Estimated by a model fitted to DFT

{"formula": "zinc-blende SiGe", "case": "interstitial Cu atom and a single P atom replacing Ge side by side, an ordered alloy", "xc": "ML-estimated HSE06", "defect-pair binding energy for P_Ge(+1) + Cu_i(-1) → P_Ge–Cu_i(0) [eV]": 0.74}
{"formula": "HfO2", "sg": "Pca21", "case": "Be substituting for Hf with a single Hf vacancy as its nearest neighbour", "xc": "surrogate HSE06", "charge-conserving binding energy for Be_Hf(-1) + v_Hf(0) → Be_Hf–v_Hf(-1) [eV]": 1.53}
{"formula": "wurtzite ZnO", "case": "Zr_Zn-Zn_i pair", "xc": "ML-HSE06", "association energy for Zr_Zn(+2) + Zn_i(+2) + 2 e⁻ → Zr_Zn–Zn_i(+2) [eV]": -0.63}
{"formula": "rutile TiO2", "case": "Be_Ti-Hf_Ti pair", "xc": "ML-HSE06", "binding energy (positive if they attract) (between neutral defects) [eV]": 0.15}
{"formula": "bixbyite In2O3", "case": "first-neighbour pair formed by an interstitial Fe atom and the Mo-on-In substitution", "xc": "ML-HSE06", "binding energy at E_F = the conduction band's bottom [eV]": 0.27}
{"formula": "zinc-blende ZnSe", "case": "tin in place of one zinc atom paired with a Zr_Zn substitution", "xc": "estimated HSE06", "energy released by the reaction Sn_Zn(0) + Zr_Zn(0) → Sn_Zn–Zr_Zn(0) [eV]": 0.37}
{"formula": "monoclinic Ga2O3", "case": "C on Ga's site next to Ta on Ga's site", "xc": "estimated HSE06", "binding energy, neutral complex from neutral partners [eV]": 0.71}
{"formula": "molybdenite (MoS2)", "sg": "P63/mmc", "case": "Al occupying one Mo site immediately neighbouring Si on the Mo sublattice", "xc": "surrogate HSE06", "fixed-charge binding energy for Al_Mo(-1) + Si_Mo(0) → Al_Mo–Si_Mo(-1) [eV]": 0.39}
{"formula": "bulk 2H-WSe2", "case": "Mg_W-N_Se pair", "xc": "ML-HSE06", "binding energy (positive if they attract) (Mg_W(0) + N_Se(0) → Mg_W–N_Se(0)) [eV]": 0.54}
{"formula": "hafnon, HfSiO4", "case": "Na substituting for Hf immediately neighbouring the Ni_Hf substitutional defect", "xc": "estimated HSE06", "pair binding energy (Na_Hf(-1) + Ni_Hf(-1) → Na_Hf–Ni_Hf(-2)) [eV]": 0.87}
{"formula": "α-Al2O3", "case": "C_Al-F_i pair", "xc": "ML-predicted HSE06", "binding energy (positive if they attract) (between neutral defects) [eV]": 4.78}
{"formula": "monoclinic ZrO2", "sg": "P21/c", "case": "nearest-neighbour pair of substitutional Si on the Zr site and a single Ba atom replacing Zr", "xc": "ML-estimated HSE06", "neutral binding energy [eV]": 1.8}
{"formula": "zinc-blende GaSb", "case": "Li at a site normally held by Ga next to one B atom in place of a host Ga atom", "xc": "surrogate HSE06", "neutral-state association energy [eV]": 0.03}
{"formula": "wurtzite GaN", "sg": "P63mc", "case": "1NN complex of the O_N substitutional defect with one C atom in an interstitial position", "xc": "ML-HSE06", "stabilization energy of the pair in O_N(+1) + C_i(+2) → O_N–C_i(+3) [eV]": -1.36}
{"formula": "zircon-type ZrSiO4", "case": "Y in place of one Zr atom beside substitutional W on the Zr sublattice", "xc": "ML-predicted HSE06", "binding energy (positive if they attract) (Fermi level at mid-gap) [eV]": 0.44}
{"formula": "4H-SiC", "case": "nitrogen replacing a silicon atom beside gallium in place of one silicon atom", "xc": "surrogate HSE06", "complex binding energy, Ga_Si(-1) + N_Si(-1) → Ga_Si–N_Si(-2) [eV]": -0.2}
{"formula": "zinc-blende CdTe", "case": "F_Te-Ga_Cd pair", "xc": "ML-predicted HSE06", "binding energy for all-neutral constituents [eV]": 0.73}
{"formula": "zinc-blende GaP", "case": "Fe_Ga-Na_Ga complex", "xc": "ML-HSE06", "complex binding energy, Fe_Ga(0) + Na_Ga(-2) → Fe_Ga–Na_Ga(-2) [eV]": 0.17}
{"formula": "diamond-cubic Ge", "sg": "Fd-3m", "case": "interstitial Li and N on the Ge sublattice side by side", "xc": "ML-predicted HSE06", "Fermi-level-dependent binding energy at the conduction band's bottom [eV]": 0.98}
{"formula": "wurtzite AlN", "case": "nearest-neighbor pair of substitutional Ta on the Al sublattice and Si substituting for Al", "xc": "estimated HSE06", "pair binding energy for a Fermi level at the valence band's top [eV]": -1.03}
{"formula": "InGaZnO4", "sg": "P2/m", "case": "Y-on-In substitution as a nearest neighbour of Li at an interstitial site, an ordered alloy", "xc": "ML-predicted HSE06", "binding energy (positive if they attract) (between neutral defects) [eV]": 0.05}
{"formula": "zinc-blende InP", "sg": "F-43m", "case": "Fe on the In sublattice immediately neighbouring substitutional Ge on the In site", "xc": "estimated HSE06", "fixed-charge binding energy for Fe_In(0) + Ge_In(+1) → Fe_In–Ge_In(+1) [eV]": -0.02}
{"formula": "quartz-type GeO2", "case": "S occupying one O site adjacent to one Nb atom in place of a host Ge atom", "xc": "ML-predicted HSE06", "stabilization energy of the pair in Nb_Ge(+1) + S_O(0) → Nb_Ge–S_O(+1) [eV]": 0.01}
{"formula": "zinc-blende GaAs", "case": "Ta_Ga-Y_Ga pair", "xc": "ML-estimated HSE06", "binding energy for Ta_Ga(0) + Y_Ga(0) → Ta_Ga–Y_Ga(0) [eV]": 0.11}